Machine-learning estimates, not calculations

compound & theory & work of separation (WoS) [J/m2] \\
\hline
MoO$_{2}$ (100) (P2$_{1}$/c)/LuPd (110) (Pm-3m) & ML-r2SCAN+rVV10 & 2.68 \\